Surrogate-model predictions for materials that may not exist (not calculations).

## NaWS4 (No. 1)
ML-DFT (r2SCAN) results
ε_elec from r2SCAN: 6.05